Learned estimates of DFT results for materials that may not exist (not simulated directly)

Calculations on the (0001) face of trigonal hafnium trialuminide (space group #156) with ML-r2SCAN yield a surface formation energy of 1.38 J/m^2.